Predictions of a model fitted to DFT for materials that may not exist (not first-principles results):

Zn2Be3MgTe6 (R-3), temperature: 300 | ML-r2SCAN+rVV10 | r2SCAN-BTE orientationally averaged lattice thermal conductivity at 300 K in the isotopically pure limit 6.1 W/(m·K)